Estimated by a model fitted to DFT

* Al1 As1, Si-Li pair (Si_Al–Li_i): ML-estimated HSE06 pairing energy (> 0 is attractive) for Si_Al^• + Li_i^• → (Si_Al-Li_i)^•• -0.42 eV
* 2H-WS2 in No. 194, Ga-Cu pair (Ga_W–Cu_i): surrogate HSE06 pairing energy (> 0 is attractive) for Ga_W′ + Cu_i^• → (Ga_W-Cu_i)^× 0.77 eV
* hafnon (HfSiO4), Ta-K pair (Ta_Hf–K_i): ML-estimated HSE06 pairing energy (> 0 is attractive) for Ta_Hf′′ + K_i′ → (Ta_Hf-K_i)′′′ 1.67 eV
* ferroelectric orthorhombic HfO2, Sc-Mn pair (Sc_Hf–Mn_i): surrogate HSE06 pairing energy (> 0 is attractive) for Sc_Hf′ + Mn_i^× → (Sc_Hf-Mn_i)′ 0.22 eV
* rhombohedral perovskite LaAlO3, Mo-Na pair (Mo_La–Na_i): ML-predicted HSE06 pairing energy (> 0 is attractive) for neutral defects 1.28 eV
* diamond cubic Si in Fd-3m, N on Si's site next to Pd on Si's site: ML-predicted HSE06 pairing energy (> 0 is attractive) for N_Si^× + Pd_Si′ → (N_Si-Pd_Si)′ 1.78 eV
* Ga1 Sb1, Li-vacancy pair (Li_Ga–V_Sb): ML-predicted HSE06 pairing energy (> 0 is attractive) for neutral defects 1.57 eV
* alpha-quartz SiO2, Fe-P pair (Fe_Si–P_O): ML-predicted HSE06 pairing energy (> 0 is attractive) for Fe_Si^• + P_O^•• → (Fe_Si-P_O)^••• 3.68 eV